Machine-learning estimates, not calculations

Compound; Functional; Remark; Work of separation W_sep [J/m^2]
hexagonal MoTe2(0001)/Sr3P2O8(0001) interface; ML-r2SCAN+rVV10; -; 0.3
Nb3Te(110)/AlP(110) interface; ML-r2SCAN+rVV10; this method failed a lab check: work of separation; 3.37
I4/mcm CoSn2(110) on P-3m1 Sc2C(01-11); ML-r2SCAN+rVV10; -; 2.03
P63/mmc Zr(10-11) on P42/mnm MoO2(101); ML-r2SCAN+rVV10; -; 4.25
AlTi4N3(0001)/NbRh3(111) interface; ML-r2SCAN+rVV10; -; 5.44
PdHg(110)/Sm2O2S(0001) interface; ML-r2SCAN+rVV10; this method failed a lab check: work of separation; 0.73
Nb3Sn(111)/MgPd(100) interface; ML-r2SCAN+rVV10; -; 3.52
Sb(0001)/Mo2B(101) interface; ML-r2SCAN+rVV10; -; 2.47